Estimates, from a fitted model

Columns: ML-estimated highest optical mode frequency [THz]; ML-estimated volume per atom [Å³]; ML-estimated Debye characteristic temperature [K]; ML-estimated modulus of elasticity [GPa]
MgZn2Sb2 = 6.39, 24.0, 229, 51
MgSr2TeO6 = 23.7, 12.38, 507, 194
Fe3Ag3XeF11 = 17.8, 14.31, 251, 52
Cu2MoO4 = 26.4, 13.16, 270, 50
HfSe = 6.21, 19.07, 337, 202
CuAuSe5 = 7.24, 22.7, 200, 48.2
HCaAs3O9 = 44.5, 12.22, 404, 93
FeLa0.07O6PbSb0.93Ti = 22.1, 12.05, 406, 167
CsAl6 (P6/mmm, no. 191) = 11.1, 23.7, 346, 73
sodium tetrafluorobromate(III) (I4/mcm, no. 140) = 16.8, 15.09, 224, 26.3
Tb2Yb2Al9AsO21 = 27.5, 10.68, 627, 253
lithium aluminum disulfide = 14.0, 19.69, 420, 60
MnNb2Pb3O9 = 23.4, 13.66, 326, 130
La2MnMgO6 = 20.9, 11.71, 465, 200
CaH2CBrO3 = 98.0, 12.53, 322, 45.2
rubidium tetrachloropalladate (P4/mmm, no. 123) = 9.85, 32.1, 162, 18.1
YbFe3.3Ni0.7Sb12 = 7.66, 22.2, 273, 122
Li2SeO3 = 25.4, 11.80, 389, 63
BeFe8P4CO21 = 43.6, 11.38, 493, 112
Mg2As1.61P0.39O7 = 33.2, 11.64, 551, 140
KMn2O4 = 21.4, 12.95, 397, 94
Hf3GaO = 13.9, 16.39, 290, 209
CsAuC2N2 = 67.8, 25.8, 133, 18.1
Li5Se2F = 13.2, 14.81, 427, 73
FBr = 14.5, 21.9, 144, 15.4
WO(As2O7) (C2/m) = 32.0, 13.13, 375, 108
Au2SeF8 = 21.6, 15.59, 145, 18.6
LiCuC2 = 59.1, 14.85, 353, 59
CuS2I = 11.8, 25.0, 198, 36.8
P0.7Sn0.3 = 12.0, 20.9, 295, 72
KH4CN3 = 114, 9.80, 364, 31.6
Ca2CsIO6 = 22.1, 16.42, 337, 87